Values estimated by a neural network (not simulated directly):

With ML-r²SCAN, we obtain for W3Be deposited on a-HfSiO4, interfacial oxygen 7 nm⁻² (remark: a learned potential made the glass; this method failed a lab check) an effective gate work function φm,eff of 4.62 eV.
Calculations on PtAu on amorphous HfSiO4 with ML-r²SCAN (remark: a learned potential made the glass; this method failed a lab check) yield an effective gate work function φm,eff of 5.32 eV.
Calculations on crystalline Zr3NbN4 on amorphous ZrO2 with 7 O/nm² between them with ML-r²SCAN (remark: a learned potential made the glass; this method failed a lab check) yield an effective gate work function φm,eff of 4.38 eV.
With ML-r²SCAN, we obtain for PtCd3 deposited on a-Al2O3 (remark: a learned potential made the glass; this method failed a lab check) an effective gate work function φm,eff of 3.98 eV.